ML-r²SCAN gives amorphous Si18In11Se40S31 (remark: a learned potential made the glass) a static dielectric constant of 8.1. ML-r²SCAN predicts that amorphous strontium tungsten magnesium oxide (Sr₀.₄₇W₀.₂₈Mg₀.₂₅O₁.₅₆) (remark: a learned potential made the glass) has a static dielectric constant of 11.9. ML-r²SCAN gives amorphous indium hafnium oxide (In₀.₅₆Hf₀.₄₄O₁.₇₂) (remark: a learned potential made the glass) a static dielectric constant of 17.7. ML-r²SCAN gives amorphous phosphorus hafnium zirconium silicon oxide (P₀.₃₃Hf₀.₂₅Zr₀.₂₁Si₀.₂₁O₂.₁₆₅) (remark: a learned potential made the glass) a static dielectric constant of 8.9. ML-r²SCAN predicts that amorphous germanium calcium titanium bismuth oxide (Ge₀.₆₉Ca₀.₁₅Ti₀.₁₁Bi₀.₀₅O₁.₈₂₅) (remark: a learned potential made the glass) has a static dielectric constant of 9.5. ML-r²SCAN predicts that amorphous hafnium phosphorus silicon oxide (Hf₀.₄₇P₀.₃₃Si₀.₂O₂.₁₆₅) (remark: a learned potential made the glass) has a static dielectric constant of 8.4. ML-r²SCAN predicts that a-Hf-Y-O (cation ratio Hf:Y = 76:24) (remark: a learned potential made the glass) has a static dielectric constant of 19.3. ML-r²SCAN predicts that a-LaZrON (20.3 at.% La, 18.7 at.% Zr, 47.6 at.% O and 13.4 at.% N) (remark: a learned potential made the glass) has a static dielectric constant of 26.2.